ML-r²SCAN+rVV10 with HSE06 band edges gives Mg replacing Li (Mg<sub>Li</sub>) in orthorhombic LiInSe<sub>2</sub> (remark: further charges may be stable) a (+/0) CTL above the VBM of 2.5 eV.